Surrogate-model predictions

* alpha-quartz SiO<sub>2</sub> in No. 154, Cr-B pair (Cr<sub>i</sub>–B<sub>Si</sub>): surrogate hybrid DFT (HSE06) binding energy (B<sub>Si</sub>′ + Cr<sub>i</sub><sup>×</sup> ⇌ (B<sub>Si</sub>-Cr<sub>i</sub>)′, positive means attraction) 0.5 eV
* diamond (C), Cr-Cr pair (Cr<sub>i</sub>–Cr<sub>i</sub>): ML-estimated hybrid DFT (HSE06) binding energy (neutral pair from neutral constituents, positive means attraction) 3.58 eV
* zinc-blende ZnTe, N-C pair (NTe–CTe): ML-hybrid DFT (HSE06) binding energy (C<sub>Te</sub>′′ + N<sub>Te</sub>′ ⇌ (C<sub>Te</sub>-N<sub>Te</sub>)′′′, positive means attraction) -0.51 eV
* anatase TiO<sub>2</sub> in No. 141, Nb-Li pair (NbTi–LiTi): ML-estimated hybrid DFT (HSE06) binding energy (neutral pair from neutral constituents, positive means attraction) 2.59 eV
* monoclinic Ga<sub>2</sub>O<sub>3</sub>, Cu-Li pair (Cu<sub>i</sub>–Li<sub>Ga</sub>): ML-hybrid DFT (HSE06) binding energy (Fermi level at the host's own trapped hole's level, positive means attraction) 0.57 eV
* ZrHfO<sub>4</sub> in No. 7, Co-B pair (Co<sub>i</sub>–B<sub>Zr</sub>), ordered mixed crystal: estimated hybrid DFT (HSE06) binding energy (B<sub>Zr</sub>′ + Co<sub>i</sub><sup>•</sup> ⇌ (B<sub>Zr</sub>-Co<sub>i</sub>)<sup>×</sup>, positive means attraction) 1.43 eV
* zinc-blende GaAs in F-43m, In on Ga's site next to interstitial As: ML-predicted hybrid DFT (HSE06) binding energy (neutral pair from neutral constituents, positive means attraction) 0.08 eV
* α-GaN, N-C pair (N<sub>i</sub>–C<sub>N</sub>): estimated hybrid DFT (HSE06) binding energy (C<sub>N</sub>′ + N<sub>i</sub><sup>×</sup> ⇌ (C<sub>N</sub>-N<sub>i</sub>)′, positive means attraction) 0.4 eV
* α-quartz GeO<sub>2</sub> in No. 152, Al-Ag pair (AlGe–AgGe): ML-hybrid DFT (HSE06) binding energy (Ag<sub>Ge</sub>′ + Al<sub>Ge</sub>′ ⇌ (Ag<sub>Ge</sub>-Al<sub>Ge</sub>)′′, positive means attraction) 0.04 eV
* wurtzite AlN in P63mc, Ge on Al's site next to Sn on Al's site: ML-hybrid DFT (HSE06) binding energy (Ge<sub>Al</sub>′ + Sn<sub>Al</sub>′ ⇌ (Ge<sub>Al</sub>-Sn<sub>Al</sub>)′′, positive means attraction) 0.37 eV
* theta-Al<sub>2</sub>O<sub>3</sub>, Cl-Hf pair (Cl<sub>i</sub>–Hf<sub>Al</sub>): ML-estimated hybrid DFT (HSE06) binding energy (neutral pair from neutral constituents, positive means attraction) 3.02 eV
* 4H-SiC, Te-Cl pair (TeSi–ClC): surrogate hybrid DFT (HSE06) binding energy (Cl<sub>C</sub>′ + Te<sub>Si</sub><sup>×</sup> ⇌ (Cl<sub>C</sub>-Te<sub>Si</sub>)′, positive means attraction) 1.5 eV
* β-Si3N4 in P63/m, La on Si's site next to Mg on Si's site: estimated hybrid DFT (HSE06) binding energy (La<sub>Si</sub>′ + Mg<sub>Si</sub>′ ⇌ (La<sub>Si</sub>-Mg<sub>Si</sub>)′′, positive means attraction) 0.33 eV
* HfSiO<sub>4</sub> in No. 141, In-B pair (InHf–BSi): ML-hybrid DFT (HSE06) binding energy (B<sub>Si</sub><sup>×</sup> + In<sub>Hf</sub>′ ⇌ (B<sub>Si</sub>-In<sub>Hf</sub>)′, positive means attraction) 0.26 eV
* romarchite (SnO), Fe-C pair (Fe<sub>i</sub>–C<sub>i</sub>): surrogate hybrid DFT (HSE06) binding energy (neutral pair from neutral constituents, positive means attraction) 0.88 eV
* zinc-blende SiGe, In-Be pair (InSi–BeGe), ordered mixed crystal: surrogate hybrid DFT (HSE06) binding energy (Be<sub>Ge</sub>′′ + In<sub>Si</sub>′ + 2 h⁺ ⇌ (Be<sub>Ge</sub>-In<sub>Si</sub>)′, positive means attraction) 0.1 eV
* bromellite (BeO), Ti-Ti pair (TiBe–TiBe): estimated hybrid DFT (HSE06) binding energy (Ti<sub>Be</sub>′ + Ti<sub>Be</sub><sup>×</sup> ⇌ (Ti<sub>Be</sub>-Ti<sub>Be</sub>)′, positive means attraction) 1.6 eV
* rutile SnO<sub>2</sub> in No. 136, defect pair of a vanadium interstitial defect and Mg incorporated on the Sn sublattice: estimated hybrid DFT (HSE06) binding energy (neutral pair from neutral constituents, positive means attraction) 5.88 eV
* monoclinic HfO<sub>2</sub> in No. 14, P-Nb pair (PO–NbHf): surrogate hybrid DFT (HSE06) binding energy (Nb<sub>Hf</sub><sup>•</sup> + P<sub>O</sub><sup>•••••••</sup> ⇌ (Nb<sub>Hf</sub>-P<sub>O</sub>)<sup>••••••••</sup>, positive means attraction) -1.14 eV
* diamond cubic Si, Cu-Ag pair (Cu<sub>i</sub>–Ag<sub>Si</sub>): surrogate hybrid DFT (HSE06) binding energy (E<sub>F</sub> at the CBM, positive means attraction) 1.25 eV
* wurtzite ZnO in No. 186, N-vacancy pair (N<sub>i</sub>–Vac<sub>Zn</sub>): ML-hybrid DFT (HSE06) binding energy (neutral pair from neutral constituents, positive means attraction) 3.81 eV
* monoclinic ZrO<sub>2</sub> in No. 14, Mn-vacancy pair (Mn<sub>i</sub>–Vac<sub>Zr</sub>): surrogate hybrid DFT (HSE06) binding energy (Vac<sub>Zr</sub>′ + Mn<sub>i</sub><sup>••</sup> ⇌ (Vac<sub>Zr</sub>-Mn<sub>i</sub>)<sup>•</sup>, positive means attraction) 4.53 eV
* zinc-blende InP in No. 216, Zn-Al pair (ZnIn–AlIn): ML-estimated hybrid DFT (HSE06) binding energy (neutral pair from neutral constituents, positive means attraction) -0.03 eV
* InGaZnO4 in P2/m, N on O's site next to Si on In's site, an ordered alloy: ML-hybrid DFT (HSE06) binding energy (N<sub>O</sub><sup>••</sup> + Si<sub>In</sub><sup>•</sup> ⇌ (N<sub>O</sub>-Si<sub>In</sub>)<sup>•••</sup>, positive means attraction) 0.38 eV
* bixbyite In<sub>2</sub>O<sub>3</sub>, Ti-Cl pair (TiIn–ClO): ML-predicted hybrid DFT (HSE06) binding energy (neutral pair from neutral constituents, positive means attraction) -0.38 eV
* hexagonal BN, Mn-vacancy pair (Mn<sub>i</sub>–Vac<sub>N</sub>): surrogate hybrid DFT (HSE06) binding energy (Vac<sub>N</sub><sup>•</sup> + Mn<sub>i</sub><sup>•</sup> ⇌ (Vac<sub>N</sub>-Mn<sub>i</sub>)<sup>••</sup>, positive means attraction) 1.21 eV
* cubic Sc<sub>2</sub>O<sub>3</sub> in No. 206, Mn-Li pair (MnSc–LiSc): ML-predicted hybrid DFT (HSE06) binding energy (Li<sub>Sc</sub>′′ + Mn<sub>Sc</sub><sup>•</sup> ⇌ (Li<sub>Sc</sub>-Mn<sub>Sc</sub>)′, positive means attraction) 0.83 eV
* ceria (CeO<sub>2</sub>) in No. 225, Si-Sb pair (SiCe–SbCe): estimated hybrid DFT (HSE06) binding energy (Sb<sub>Ce</sub><sup>•</sup> + Si<sub>Ce</sub><sup>•</sup> ⇌ (Sb<sub>Ce</sub>-Si<sub>Ce</sub>)<sup>••</sup>, positive means attraction) 0.27 eV
* diamond-cubic Ge in Fd-3m, Nb on Ge's site next to Sb on Ge's site: surrogate hybrid DFT (HSE06) binding energy (E<sub>F</sub> at midgap, positive means attraction) -0.03 eV
* 2H-MoS2 in P63/mmc, Ca on Mo's site next to Se on S's site: surrogate hybrid DFT (HSE06) binding energy (Ca<sub>Mo</sub>′ + Se<sub>S</sub><sup>×</sup> ⇌ (Ca<sub>Mo</sub>-Se<sub>S</sub>)′, positive means attraction) 0.12 eV